At the ML-r2SCAN+U level, SrNiSn2O6 (R3) shows a mean electron effective mass of 0.3 m_e. According to ML-r2SCAN meta-GGA, KTl2CuF5 (Immm) has a mean electron effective mass of 6 m_e.